Rough figures, taken from calculations and perturbed at random.

Estimated association energy for Fermi level at the conduction band minimum (energy released on pairing) for a complex of scandium substituting for magnesium and gallium substituting for magnesium in rocksalt magnesium oxide (approximate HSE06): 0.42 eV.
Within approximate r2SCAN (VASP, on a learned potential's structure, coarse mesh), the mean segregation energy ΔE$_{seg}$ per point defect for a Σ3(112) molybdenum grain boundary with oxygen segregated to interstitial site 2 comes to -1.96 eV.
Approximate PBE0 predicts the (+2/+1) charge transition level above the VBM for a complex of a vacant oxygen site and hafnium substituting for lanthanum in hexagonal lanthanum oxide (P$\bar{3}$m1) to be about 4.69 eV.
Turning to the second variant of the Σ7(123) boundary in molybdenum with carbon occupying interstice 2, the approximate r2SCAN (Ansatz, relaxing) mean segregation energy ΔE$_{seg}$ per point defect amounts to -1.52 eV.
The approximate HSE06 functional places the metastable (+1/0) charge transition level above the VBM for a complex of calcium substituting for aluminum and carbon substituting for oxygen in sapphire (alumina) at about 4.30 eV.
The partition energy in Si$_{0.5}$Ge$_{0.5}$ relative to Si that approximate HSE06 assigns to substitutional In on Ge or Si sites at the Si$_{0.5}$Ge$_{0.5}$/Si(111) interface (1.95 × 10¹⁴ atoms per square centimeter) (remark: the alloy is an ordered stand-in) is about -0.32 eV.
When a complex of calcium substituting for aluminum and calcium substituting for aluminum in wurtzite aluminum nitride (P6$_3$mc) is treated with approximate HSE06, the association energy for Fermi level at the valence band maximum (energy released on pairing) is about -0.04 eV.
The approximate r2SCAN data give the band offset shift (In$_{0.25}$Ga$_{0.75}$As − GaAs) for Fe in place of Ga or In at the interface of In0.25Ga0.75As on GaAs(001) (1.56×10¹⁴ per cm²) as 0.02 eV.
The table lists the approximate HSE06 + SOC conduction-band offset (Hg$_{0.25}$Mg$_{0.75}$S minus ZnS$_{0.3125}$Se$_{0.6875}$) for the junction between ZnSe$_{0.6875}$S$_{0.3125}$ and Mg$_{0.75}$Hg$_{0.25}$S (substrate: ZnSe(001)) as about -0.55 eV.
According to approximate r2SCAN, the E$_m$ (3D, upper bound) for tin interstitial migration in gallium oxide (Ga$_2$O$_3$) (C2/m, β-phase, q = +2) equals about 2.05 eV.
The lowest energy found at a separation of 3.15 Å relative to the nearest-neighbor pair (charge state 0) that approximate r2SCAN assigns to a complex of phosphorus substituting for carbon and aluminum substituting for silicon in 4H-silicon carbide is about -0.09 eV.
With approximate r2SCAN, the 3D migration barrier for S migration by the interstitial mechanism in BN (F-43m, zinc-blende, charge 0) is 5.18 eV.
With exchange and correlation described by approximate r2SCAN, the (+1/0) charge transition level above the VBM for a vacant boron site in cubic boron nitride is about -0.30 eV.
